Estimates, from a fitted model

# ML-estimated fundamental band gap [electronvolts]; ML-estimated atomic volume [Å^3]; ML-estimated Debye θ [K]; ML-estimated enthalpy of formation from the elements [eV/atom]
Cu3B0.25N0.75O0.396 = 1.6 12.2 266 -0.11
Li2HgGeP6Se19 = 1.9 26 165 -0.32
trigonal TiS1.6O0.4 (P-3m1, trigonal) = 0.8 17.7 345 -1.77
Ca4 O9 Ta2 = 4.8 13.0 463 -3.37
Pb0.95Ti0.05O2 = 1.7 13.7 307 -1.05
GaSb0.03P0.97 = 2.2 21 435 -0.50
Al1 Se1 Si1 = 2.0 23 293 -0.73
K0.8Rb0.2F = 10.2 19.9 303 -2.93